Calculated results with some random noise added

Calculations on a nearest-neighbor pair of interstitial N and Nb in place of one Hf atom in monoclinic HfO2 with approximate HSE06 (remark: Nb_Hf–N_i(-3) can rearrange into a lower defect; Nb_Hf–N_i can rearrange into a lower defect) yield a position of the -3/-4 level above the VBM of 4.52 eV.